A fitted model's guesses:

We ran ML-r2SCAN and HSE06 on KBaRhF6 (F-43m) and found that its static dielectric constant ε$_0$ is 7.2.
We ran ML-HSE06 with spin–orbit coupling on InAs/In0.5Ga0.5P on GaAs(110) (remark: this method failed a lab check) and found that its CBM of In$_{0.5}$Ga$_{0.5}$P relative to InAs is 0.76 eV.
When the nickel manganese oxide Ni$_5$Mn$_2$O$_8$ (Immm) is calculated with ML-r²SCAN, the formation energy per atom is -1.47 eV atom⁻¹.
When Si$_{42}$Se$_{39}$Ge$_{19}$ glass is calculated with ML-r2SCAN+D3 (remark: a learned potential made the glass), the energy of formation per atom is -0.17 eV atom⁻¹.
When the Ru-W compound RuW$_2$ (P6$_3$/mmc) is calculated with ML-PBEsol with spin–orbit coupling, the electrical resistivity at 300 K is 25.3 μΩ-cm.
We ran ML-r2SCAN+U+rVV10 on the gold manganese niobium oxide Au$_3$Mn$_2$NbO$_6$ (C2/m) and found that its incompressibility is 138 GPa.
When the Fe$_2$Si$_2$H$_4$PtO$_{10}$ (120) surface (Pmn2$_1$) (from the bulk band edges) is calculated with ML-HSE, the E$_{vac}$ − E$_{VBM}$ is 6.75 eV.
We ran ML-r²SCAN on CoNiB2 (P21/m) and found that its formation energy per atom is -0.22 eV atom⁻¹.